Estimated by a model fitted to DFT

Crystal & Symmetry & System & Method & Remark & Result \\
\hline
zincblende gallium phosphide & F-43m, cubic & arsenic–fluorine complex ($\mathrm{As_{P}}$–$\mathrm{F_{P}}$) & ML-HSE & shallow levels aren't counted & transition level above valence band (0/-2) 1.95 eV \\
zincblende gallium arsenide & - & boron–strontium complex ($\mathrm{B_{Ga}}$–$\mathrm{Sr_{Ga}}$) & ML-estimated HSE & shallow levels aren't counted & transition level above valence band (0/-1) 0.23 eV \\
cubic boron arsenide & - & complex formed by a lithium interstitial defect and a vanadium interstitial defect & estimated HSE & shallow levels aren't counted & transition level above valence band (+1/0) 1.6 eV \\
polar orthorhombic hafnium oxide & Pca2$_{1}$, orthorhombic & indium–silicon complex ($\mathrm{In_{Hf}}$–$\mathrm{Si_{Hf}}$) & surrogate HSE & shallow levels aren't counted & transition level above valence band (-1/-2) 5.18 eV \\
α-alumina & - & gallium–niobium complex ($\mathrm{Ga_{Al}}$–$\mathrm{Nb_{Al}}$) & ML-predicted HSE & shallow levels aren't counted & transition level above valence band (-1/-2) 7.33 eV \\
beta-gallium oxide & C2/m, monoclinic & phosphorus–tantalum complex ($\mathrm{P_{Ga}}$–$\mathrm{Ta_{Ga}}$) & ML-HSE & shallow levels aren't counted & transition level above valence band (+1/0) 3.96 eV \\
beta-silicon nitride & P6$_{3}$/m, hexagonal & magnesium–yttrium complex ($\mathrm{Mg_{Si}}$–$\mathrm{Y_{Si}}$) & ML-estimated HSE & shallow levels aren't counted & transition level above valence band (0/-1) 1.09 eV \\
hexagonal gallium nitride & - & lanthanum–phosphorus complex ($\mathrm{La_{Ga}}$–$\mathrm{P_{N}}$) & ML-HSE & shallow levels aren't counted & transition level above valence band (+2/+1) 0.43 eV \\
4H-silicon carbide & - & scandium–selenium complex ($\mathrm{Sc_{Si}}$–$\mathrm{Se_{Si}}$) & estimated HSE & shallow levels aren't counted & transition level above valence band (+1/0) 2.31 eV \\
Si2N2O & Cmc21 & Ag on Si's site next to O on N's site & ML-estimated HSE & shallow levels aren't counted & transition level above valence band (0/-1) 1.77 eV \\
A-lanthanum oxide & - & oxygen–zinc complex ($\mathrm{O_{La}}$–$\mathrm{Zn_{La}}$) & surrogate HSE & shallow levels aren't counted & transition level above valence band (+2/+1) 0.97 eV \\
cubic diamond (carbon) & - & boron–silicon complex ($\mathrm{B_{C}}$–$\mathrm{Si_{C}}$) & surrogate HSE & shallow levels aren't counted & transition level above valence band (+1/0) 0.29 eV \\
molybdenite (molybdenum disulfide) & P6$_{3}$/mmc, hexagonal & arsenic–phosphorus complex ($\mathrm{As_{Mo}}$–$\mathrm{P_{S}}$) & surrogate HSE & shallow levels aren't counted & transition level above valence band (-1/-2) 0.97 eV \\
HZO & Pc, monoclinic & lanthanum–titanium complex ($\mathrm{La_{Zr}}$–$\mathrm{Ti_{Zr}}$), modeled as an ordered alloy & surrogate HSE & shallow levels aren't counted & transition level above valence band (+1/0) 0.62 eV \\
wurtzite AlN & P63mc & Ca on Al's site next to Ta on Al's site & ML-HSE & shallow levels aren't counted & transition level above valence band (0/-1) 4.88 eV \\
fluorite ceria & - & beryllium–niobium complex ($\mathrm{Be_{Ce}}$–$\mathrm{Nb_{Ce}}$) & ML-estimated HSE & shallow levels aren't counted & transition level above valence band (-2/-3) 3.49 eV \\